Machine-learning estimates, not calculations

With ML-predicted r2SCAN+rVV10, we obtain for I-42d AgAlSe2(101) on Pa-3 ZnSe2(110) an interfacial work of separation of 0.65 J/m2.
With ML-predicted r2SCAN+rVV10, we obtain for P42/mnm V8N(100) on P4/nmm PaAs2(001) an interfacial work of separation of 3.61 J/m2.
With ML-predicted r2SCAN+rVV10, we obtain for P4/mmm TaRu(101) on Im-3m W(110) an interfacial work of separation of 6.17 J/m2.
Calculations on rubidium selenide (110) covered by osmium (10-11) with ML-predicted r2SCAN+rVV10 (remark: this method failed a lab check: work of separation) yield an interfacial work of separation of 1.21 J/m2.
With ML-predicted r2SCAN+rVV10, we obtain for VFeSb (100) covered by calcium selenide (100) an interfacial work of separation of 1.39 J/m2.
With ML-predicted r2SCAN+rVV10, we obtain for Ga(010) on Al-ended Ti2AlC(0001) (211 MAX structure) (remark: this method has passed no lab check, and failed one on pairs that react) an interfacial work of separation of 2.01 J/m2.
With ML-predicted r2SCAN+rVV10, we obtain for antimony (0001) covered by titanium hydride (101) an interfacial work of separation of 0.8 J/m2.
With ML-predicted r2SCAN+rVV10, we obtain for cadmium (0001) on rock salt-structured magnesium oxide (110) (remark: this method failed a lab check: a work of adhesion's change between two substrates) an interfacial work of separation of 0.99 J/m2.
With ML-predicted r2SCAN+rVV10, we obtain for Pt(111) on Ga2O3(11−20) (corundum structure) (remark: this method failed a lab check: a work of adhesion's change between two substrates) an interfacial work of separation of 1.59 J/m2.
With ML-predicted r2SCAN+rVV10, we obtain for RuGa2 (010) covered by tantalum arsenide (001) (remark: this method failed a lab check: work of separation) an interfacial work of separation of 2.6 J/m2.
Calculations on magnesium cyanamide (01-12) covered by δ-NbN (100) with ML-predicted r2SCAN+rVV10 (remark: this method failed a lab check: work of separation) yield an interfacial work of separation of 1.28 J/m2.
Calculations on P-62m Pd2Si(0001) on Fd-3m MgCu2(111) with ML-predicted r2SCAN+rVV10 yield an interfacial work of separation of 2.89 J/m2.
Calculations on rhodium (001) on β-NaFeO2-structured lithium gallate (100) with ML-predicted r2SCAN+rVV10 (remark: this method failed a lab check: a work of adhesion's change between two substrates) yield an interfacial work of separation of 2.36 J/m2.
With ML-predicted r2SCAN+rVV10, we obtain for cubic strontium zirconate (100) covered by TaIr3 (100) (remark: this method failed a lab check: work of separation) an interfacial work of separation of 2.17 J/m2.
Calculations on R-3m MoB2(01-12) on Fm-3m NaCl(100) with ML-predicted r2SCAN+rVV10 (remark: this method failed a lab check: work of separation) yield an interfacial work of separation of 0.7 J/m2.
With ML-predicted r2SCAN+rVV10, we obtain for lithium iodide (110) covered by niobium disilicide (0001) (remark: this method failed a lab check: work of separation) an interfacial work of separation of 0.71 J/m2.
With ML-predicted r2SCAN+rVV10, we obtain for Te2SO7 (010) covered by iridium (100) (remark: this method failed a lab check: work of separation) an interfacial work of separation of 0.58 J/m2.
With ML-predicted r2SCAN+rVV10, we obtain for yttrium platinum antimonide (110) covered by ScPt3 (100) (remark: this method failed a lab check: work of separation) an interfacial work of separation of 2.97 J/m2.
With ML-predicted r2SCAN+rVV10, we obtain for aluminum arsenide (110) covered by rubidium hexachloroplatinate (110) an interfacial work of separation of 0.44 J/m2.
With ML-predicted r2SCAN+rVV10, we obtain for beryllium selenide (110) covered by Ti2AlN (0001) (remark: this method failed a lab check: work of separation) an interfacial work of separation of 2.36 J/m2.
Calculations on InGaAs2 (100) [zincblende (110)] covered by δ-NbN (100) with ML-predicted r2SCAN+rVV10 (remark: this method failed a lab check: work of separation) yield an interfacial work of separation of 1.08 J/m2.
Calculations on potassium fluoride (100) covered by titanium aluminide (001) with ML-predicted r2SCAN+rVV10 (remark: this method failed a lab check: work of separation) yield an interfacial work of separation of 0.42 J/m2.
Calculations on yttrium fluoride (010) covered by silver subfluoride (10-10) with ML-predicted r2SCAN+rVV10 (remark: this method failed a lab check: work of separation) yield an interfacial work of separation of 0.61 J/m2.
With ML-predicted r2SCAN+rVV10, we obtain for aluminum (111) on rock salt-structured strontium oxide (110) (remark: this method failed a lab check: a work of adhesion's change between two substrates) an interfacial work of separation of 1.61 J/m2.